## Im-3m Fe(110)/Fm-3m LiBr(100), coincidence cell 2
ML-r2SCAN+rVV10 with HSE06 band edges results
remark: this method failed a lab check
electron barrier: 2.54 eV

## I4/m Zr5Te4(110)/P3_121 BaZnO2(10-10)
ML-r2SCAN+rVV10 with HSE06 band edges results
remark: this method failed a lab check
electron barrier: 0.70 eV

## P6/mmm LaGa2(0001)/P-3m1 BaMg2As2(0001)
ML-r2SCAN+rVV10 with HSE06 band edges results
remark: this method failed a lab check
electron barrier: 0.28 eV

## I4_1/amd Sn(110)/Cm InGa3N4(010) [wurtzite (11-20)]
ML-r2SCAN+rVV10 with HSE06 band edges results
remark: this method failed a lab check
electron barrier: 0.36 eV

## Fm-3m TiC(100)/P6_3mc PbI2(0001)
ML-r2SCAN+rVV10 with HSE06 band edges results
remark: this method failed a lab check
electron barrier: 0.07 eV

## P42/mnm TaO2(100) on Ibam Ba2ZnAs2(110)
ML-r2SCAN+rVV10 with HSE06 band edges results
remark: this method failed a lab check
electron barrier: 0.83 eV

## Pm-3m ZrRh3(110)/Cmcm SnSe(010)
ML-r2SCAN+rVV10 with HSE06 band edges results
remark: this method failed a lab check
electron barrier: 0.03 eV

## P-3m1 TiSe2(0001) on I4/mmm Bi2O2Te(101)
ML-r2SCAN+rVV10 with HSE06 band edges results
remark: this method failed a lab check
electron barrier: 0.17 eV